amorphous SiO2/HfO2 with an oxide layer of 75% Ho and 25% Bi by ML-r²SCAN (remark: a learned potential made the glass; this method failed a lab check; the HfO2 is largely crystalline) => threshold shift -0.487 V
a-SiO2/a-HfO2 (Al oxide layer, 10.9×10¹⁴ cations cm⁻²) by ML-r²SCAN (remark: a learned potential made the glass; this method failed a lab check; the HfO2 is largely crystalline) => threshold shift 0.200 V
amorphous SiO2/HfO2 with a mixed-oxide dipole layer (50% Ga, 50% Th) by ML-r²SCAN (remark: a learned potential made the glass; this method failed a lab check; the HfO2 is largely crystalline) => threshold shift -0.144 V
amorphous SiO2/HfO2 with a mixed-oxide dipole layer (50% Nd, 50% Mg) by ML-r²SCAN (remark: a learned potential made the glass; this method failed a lab check; the HfO2 is largely crystalline) => threshold shift -0.487 V
amorphous SiO2/HfO2 with a mixed-oxide dipole layer (75% Ag, 25% Y) by ML-r²SCAN (remark: a learned potential made the glass; this method failed a lab check; the HfO2 is largely crystalline) => threshold shift -0.892 V
amorphous SiO2/HfO2 with an oxide layer of 75% W and 25% Pm by ML-r²SCAN (remark: a learned potential made the glass; this method failed a lab check; the HfO2 is largely crystalline) => threshold shift -0.279 V
amorphous SiO2/HfO2 with a mixed-oxide dipole layer (75% Li, 25% Eu) by ML-r²SCAN (remark: a learned potential made the glass; this method failed a lab check; the HfO2 is largely crystalline) => threshold shift -0.770 V
amorphous SiO2/HfO2 with a mixed-oxide dipole layer (50% Cs, 50% Y) by ML-r²SCAN (remark: a learned potential made the glass; this method failed a lab check; the HfO2 is largely crystalline) => threshold shift -1.211 V
amorphous SiO2/HfO2 with a mixed-oxide dipole layer (75% Li, 25% La) by ML-r²SCAN (remark: a learned potential made the glass; this method failed a lab check; the HfO2 is largely crystalline) => threshold shift -0.836 V
a-SiO2/a-HfO2 (Sc oxide layer, 3.6×10¹⁴ cations cm⁻²) by ML-r²SCAN (remark: a learned potential made the glass; this method failed a lab check; the HfO2 is largely crystalline) => threshold shift -0.118 V
amorphous SiO2/HfO2 with an oxide layer of 75% Ge and 25% Rb by ML-r²SCAN (remark: a learned potential made the glass; this method failed a lab check; the HfO2 is largely crystalline) => threshold shift -0.700 V
amorphous SiO2/HfO2 with a mixed-oxide dipole layer (75% Ga, 25% Sc) by ML-r²SCAN (remark: a learned potential made the glass; this method failed a lab check; the HfO2 is largely crystalline) => threshold shift 0.048 V
amorphous SiO2/HfO2 with a mixed-oxide dipole layer (75% B, 25% Al) by ML-r²SCAN (remark: a learned potential made the glass; this method failed a lab check; the HfO2 is largely crystalline) => threshold shift -0.107 V
amorphous SiO2/HfO2 with an oxide layer of 75% Sm and 25% Sn by ML-r²SCAN (remark: a learned potential made the glass; this method failed a lab check; the HfO2 is largely crystalline) => threshold shift -0.395 V
amorphous SiO2/HfO2 with an oxide layer of 50% Ge and 50% Sc by ML-r²SCAN (remark: a learned potential made the glass; this method failed a lab check; the HfO2 is largely crystalline) => threshold shift -0.090 V
amorphous SiO2/HfO2 with a mixed-oxide dipole layer (75% Ce, 25% Ge) by ML-r²SCAN (remark: a learned potential made the glass; this method failed a lab check; the HfO2 is largely crystalline) => threshold shift -0.467 V